According to ML-r2SCAN, melt-quenched amorphous Si$_{0.49}$Ta$_{0.39}$Al$_{0.12}$O$_{2.135}$ (remark: a learned potential made the glass) has a predicted energy gap including band tails of 3.8 eV.
At the ML-HSE06 level, melt-quenched amorphous Si$_{0.12}$Sb$_{0.17}$Te$_{0.14}$S$_{0.57}$ (remark: a learned potential made the glass) shows a predicted bandgap energy with band tails omitted of 2.1 eV.
At the ML-HSE06 level, amorphous Al39Sb34Y27 oxide (remark: a learned potential made the glass) shows a predicted energy gap including band tails of 4.4 eV.
According to ML-HSE06, melt-quenched amorphous Si$_{0.59}$Sr$_{0.41}$O$_{1.59}$ (remark: a learned potential made the glass) has a predicted energy gap including band tails of 5.4 eV.
At the ML-HSE06 level, amorphous Si44Ta38Mg12Sr6 oxide (remark: a learned potential made the glass) shows a predicted energy gap including band tails of 5.0 eV.
According to ML-HSE06, melt-quenched amorphous germanium aluminum lanthanum oxynitride (Al/(Ge+Al+La) = 0.16, La/(Ge+Al+La) = 0.05, N/(N+O) = 0.37) (remark: a learned potential made the glass) has a predicted energy gap including band tails of 3.6 eV.
According to ML-r2SCAN, melt-quenched amorphous Sr$_{0.79}$La$_{0.18}$Si$_{0.03}$O$_{1.12}$ (remark: a learned potential made the glass) has a predicted energy gap including band tails of 3.0 eV.
According to ML-r2SCAN, amorphous Si69Y25Ti6 oxide (remark: a learned potential made the glass) has a predicted energy gap including band tails of 3.6 eV.
According to ML-r2SCAN+D3, melt-quenched amorphous Si$_{0.16}$As$_{0.38}$Se$_{0.35}$S$_{0.11}$ (remark: a learned potential made the glass) has a predicted bandgap energy with band tails omitted of 1.9 eV.
According to ML-r2SCAN, melt-quenched amorphous Si$_{0.46}$Mg$_{0.34}$Al$_{0.2}$O$_{1.56}$ (remark: a learned potential made the glass) has a predicted energy gap including band tails of 4.3 eV.
According to ML-r2SCAN, melt-quenched amorphous Al$_{0.38}$Si$_{0.34}$Sc$_{0.28}$O$_{1.67}$ (remark: a learned potential made the glass) has a predicted energy gap including band tails of 4.3 eV.
According to ML-HSE06, melt-quenched amorphous Ga$_{0.04}$As$_{0.36}$Se$_{0.28}$S$_{0.32}$ (remark: a learned potential made the glass) has a predicted bandgap energy with band tails omitted of 2.3 eV.
According to ML-r2SCAN, melt-quenched amorphous Al$_{0.67}$La$_{0.15}$Si$_{0.11}$Sc$_{0.07}$O$_{1.555}$ (remark: a learned potential made the glass) has a predicted energy gap including band tails of 4.2 eV.
At the ML-r2SCAN level, melt-quenched amorphous silicon aluminum yttrium oxynitride (Al/(Si+Al+Y) = 0.41, Y/(Si+Al+Y) = 0.1, N/(N+O) = 0.11) (remark: a learned potential made the glass) shows a predicted energy gap including band tails of 3.9 eV.
According to ML-HSE06, melt-quenched amorphous magnesium silicon strontium oxynitride (Si/(Mg+Si+Sr) = 0.14, Sr/(Mg+Si+Sr) = 0.11, N/(N+O) = 0.2) (remark: a learned potential made the glass) has a predicted energy gap including band tails of 3.4 eV.
At the ML-r2SCAN level, melt-quenched amorphous silicon lanthanum oxynitride (La/(Si+La) = 0.48, N/(N+O) = 0.18) (remark: a learned potential made the glass) shows a predicted energy gap including band tails of 3.5 eV.